{"compound": "Na2InGaTe4", "space_group": "I-4, tetragonal", "system": "(120) surface plane", "method": "ML-r2SCAN", "ionization energy [eV]": 5.31}
{"compound": "In5Fe4Bi6Pd5", "space_group": "Cm, monoclinic", "method": "ML-r2SCAN", "shear modulus [GPa]": 24.0}
{"compound": "Ti3V4In2Sn12Pt2", "space_group": "Imm2, orthorhombic", "method": "ML-r2SCAN", "energy of formation [eV/atom]": -0.23}
{"compound": "interface of GaSb with In0.5625Ga0.4375As0.5625Sb0.4375 on InAs(001)", "method": "ML-HSE06 + SOC", "remark": "this method failed a lab check", "electron barrier from the first layer into the second [eV]": -0.60}